Estimates from a network trained on simulations for materials that may not exist (not simulated directly)

We ran ML-r2SCAN meta-GGA on Y in Pt at 600 K and found that its free energy of segregation to grain boundaries is -0.72 eV.
We ran ML-r2SCAN meta-GGA on Y solute in Ag at 800 K and found that its free energy of segregation to grain boundaries is -0.37 eV.
We ran ML-r2SCAN meta-GGA on N solute in Pd at 900 K and found that its free energy of segregation to grain boundaries is -0.31 eV.
When Sc solute in Cu at 600 K is calculated with ML-r2SCAN meta-GGA, the free energy of segregation to grain boundaries is -0.82 eV.
When Mg solute in Al at 550 K is calculated with ML-r2SCAN meta-GGA, the free energy of segregation to grain boundaries is -0.32 eV.
When B in Pd at 900 K is calculated with ML-r2SCAN meta-GGA, the free energy of segregation to grain boundaries is -0.29 eV.
When Zr solute in Al at 900 K is calculated with ML-r2SCAN meta-GGA, the free energy of segregation to grain boundaries is -0.42 eV.
When Se solute in Cu at 500 K is calculated with ML-r2SCAN meta-GGA, the free energy of segregation to grain boundaries is -0.83 eV.
We ran ML-r2SCAN meta-GGA on Pd solute in W at 650 K and found that its free energy of segregation to grain boundaries is -1.50 eV.
When P in Al at 400 K is calculated with ML-r2SCAN meta-GGA, the free energy of segregation to grain boundaries is -0.63 eV.
When Os solute in Au at 600 K is calculated with ML-r2SCAN meta-GGA, the free energy of segregation to grain boundaries is -0.10 eV.
When F solute in Pt at 650 K is calculated with ML-r2SCAN meta-GGA, the free energy of segregation to grain boundaries is -0.62 eV.
When La solute in Ag at 400 K is calculated with ML-r2SCAN meta-GGA, the free energy of segregation to grain boundaries is -1.00 eV.
We ran ML-r2SCAN meta-GGA on N solute in Ni at 400 K and found that its free energy of segregation to grain boundaries is -0.93 eV.
When Rh solute in Al at 750 K is calculated with ML-r2SCAN meta-GGA, the free energy of segregation to grain boundaries is -0.51 eV.
We ran ML-r2SCAN meta-GGA on Li solute in Ir at 600 K and found that its free energy of segregation to grain boundaries is -0.37 eV.
When Ta solute in W at 600 K is calculated with ML-r2SCAN meta-GGA, the free energy of segregation to grain boundaries is -0.22 eV.
When Mn in Mo at 600 K is calculated with ML-r2SCAN meta-GGA, the free energy of segregation to grain boundaries is -0.39 eV.
When La in Mo at 400 K is calculated with ML-r2SCAN meta-GGA, the free energy of segregation to grain boundaries is -2.13 eV.
When Zn solute in Al at 700 K is calculated with ML-r2SCAN meta-GGA, the free energy of segregation to grain boundaries is -0.16 eV.
We ran ML-r2SCAN meta-GGA on Pt in Au at 900 K and found that its free energy of segregation to grain boundaries is -0.06 eV.
When Os solute in Pt at 750 K is calculated with ML-r2SCAN meta-GGA, the free energy of segregation to grain boundaries is 0.02 eV.
When Al in Ir at 600 K is calculated with ML-r2SCAN meta-GGA, the free energy of segregation to grain boundaries is -0.24 eV.
When Sb solute in Cu at 750 K is calculated with ML-r2SCAN meta-GGA, the free energy of segregation to grain boundaries is -0.71 eV.
We ran ML-r2SCAN meta-GGA on O in Cu at 650 K and found that its free energy of segregation to grain boundaries is -0.83 eV.
We ran ML-r2SCAN meta-GGA on Sr solute in Cu at 850 K and found that its free energy of segregation to grain boundaries is -1.93 eV.
When Se in Cu at 400 K is calculated with ML-r2SCAN meta-GGA, the free energy of segregation to grain boundaries is -0.86 eV.
When Zn solute in Ir at 800 K is calculated with ML-r2SCAN meta-GGA, the free energy of segregation to grain boundaries is -0.30 eV.
When C solute in W at 400 K is calculated with ML-r2SCAN meta-GGA, the free energy of segregation to grain boundaries is -2.82 eV.
We ran ML-r2SCAN meta-GGA on Ge solute in Ni at 750 K and found that its free energy of segregation to grain boundaries is -0.37 eV.
We ran ML-r2SCAN meta-GGA on Mo in Rh at 850 K and found that its free energy of segregation to grain boundaries is -0.16 eV.
We ran ML-r2SCAN meta-GGA on Re solute in Ta at 500 K and found that its free energy of segregation to grain boundaries is -0.16 eV.